Estimates for ideal, clean interfaces

ML-r2SCAN+rVV10 gives hexagonal Ru(0001)/tetragonal SrHBr(001) (remark: this method failed a lab check: work of separation) a work of interfacial separation of 0.56 J m⁻².
ML-r2SCAN+rVV10 gives tetragonal YSi2(101)/orthorhombic Ag3Sn(021) a work of interfacial separation of 1.73 J m⁻².
ML-r2SCAN+rVV10 predicts that P63/mmc Pt2B(0001) on P42/mnm TaO2(100) has a work of interfacial separation of 1.54 J m⁻².
ML-r2SCAN+rVV10 gives orthorhombic PtSi(011)/orthorhombic PdGe(011) a work of interfacial separation of 2.68 J m⁻².
ML-r2SCAN+rVV10 gives I4/mmm Mn2Au(103) on P-3m1 Mg3Sb2(10-11) (remark: this method failed a lab check: work of separation) a work of interfacial separation of 1.37 J m⁻².
ML-r2SCAN+rVV10 predicts that hexagonal Ti(0001)/cubic ScB12(111) has a work of interfacial separation of 8.61 J m⁻².
ML-r2SCAN+rVV10 gives tetragonal WSi2(110)/rhombohedral Pt2Te3(0001) a work of interfacial separation of 1.2 J m⁻².
ML-r2SCAN+rVV10 gives tetragonal InBi(102)/orthorhombic perovskite YScO3(110) (remark: this method failed a lab check: work of separation) a work of interfacial separation of 0.7 J m⁻².
ML-r2SCAN+rVV10 predicts that P42/mnm TaO2(100) on Pnma Ir3Si4(100) has a work of interfacial separation of 1.62 J m⁻².
ML-r2SCAN+rVV10 gives hexagonal TaB2(10-12)/tetragonal MgSiAs2(101) (remark: this method failed a lab check: work of separation) a work of interfacial separation of 2.46 J m⁻².
ML-r2SCAN+rVV10 predicts that hexagonal MnAs(10-10)/trigonal GeO2(10-10) (remark: this method failed a lab check: work of separation) has a work of interfacial separation of 1.55 J m⁻².
ML-r2SCAN+rVV10 predicts that orthorhombic AuSn4(110)/tetragonal PdS(100) (remark: this method failed a lab check: work of separation) has a work of interfacial separation of 1.67 J m⁻².
ML-r2SCAN+rVV10 predicts that Pm-3m CoAl(110) on F-43m VFeSb(100) (remark: this method failed a lab check: work of separation) has a work of interfacial separation of 2.72 J m⁻².
ML-r2SCAN+rVV10 predicts that CsCl-type TiRe(110)/hexagonal Ru(0001) has a work of interfacial separation of 5.79 J m⁻².
ML-r2SCAN+rVV10 predicts that the Ti-ended Ti3SiC2(0001) (312 MAX structure)/Mg(0001) interface (remark: this method has passed no lab check, and failed one on pairs that react) has a work of separation (WoS) of 2.58 J m⁻².
ML-r2SCAN+rVV10 gives cubic SrHg(110)/trigonal CaMg2Sb2(0001) (remark: this method failed a lab check: work of separation) a work of interfacial separation of 0.94 J m⁻².